Machine-learning estimates, not calculations

Calculations on tetragonal Ba2HfS4(001) covered by cubic HfN(100) with estimated r2SCAN+rVV10 (remark: this method failed a lab check: work of separation) yield an interfacial work of separation of 1 J m-2.
Calculations on orthorhombic RbO(011) covered by fcc Pd(100) with estimated r2SCAN+rVV10 (remark: this method failed a lab check: work of separation) yield an interfacial work of separation of 0.59 J m-2.
Calculations on CaFe2O4-type SrIn2O4(101) covered by MAX-phase Zr2InN(10-10) with estimated r2SCAN+rVV10 (remark: this method failed a lab check: work of separation) yield an interfacial work of separation of 2.42 J m-2.
Calculations on orthorhombic ZrTe5(010) covered by MAX-phase Ti2GaN(0001) with estimated r2SCAN+rVV10 yield an interfacial work of separation of 2.19 J m-2.
With estimated r2SCAN+rVV10, we obtain for hexagonal Si3N4(0001) covered by tetragonal TaO2(100) (remark: this method failed a lab check: work of separation) an interfacial work of separation of 2.43 J m-2.
With estimated r2SCAN+rVV10, we obtain for rhombohedral InF3(01-12) covered by cubic HfRu(110) (remark: this method failed a lab check: work of separation) an interfacial work of separation of 2.11 J m-2.
With estimated r2SCAN+rVV10, we obtain for Li(110) on MoN(10−11) (δ-MoN structure) (remark: this method has passed no lab check, and failed one on pairs that react) an interfacial work of separation of 2.6 J m-2.
Calculations on Fm-3m Rh(111) on F-43m CdS(110) with estimated r2SCAN+rVV10 (remark: this method failed a lab check: work of separation) yield an interfacial work of separation of 1.94 J m-2.
With estimated r2SCAN+rVV10, we obtain for P63/mmc Re(0001) on Pnma YScO3(110) (remark: this method failed a lab check: work of separation) an interfacial work of separation of 1.62 J m-2.
Calculations on tetragonal AlInP2(001) [zincblende (100)] covered by cubic Mo3Ge(100) with estimated r2SCAN+rVV10 (remark: this method failed a lab check: work of separation) yield an interfacial work of separation of 2.52 J m-2.
With estimated r2SCAN+rVV10, we obtain for orthorhombic CsCuO(110) covered by orthorhombic PtGe(001) (remark: this method failed a lab check: work of separation) an interfacial work of separation of 0.57 J m-2.
Calculations on CsCl-type PrCd(111) covered by CsCl-type SmRh(111) with estimated r2SCAN+rVV10 yield an interfacial work of separation of 2.8 J m-2.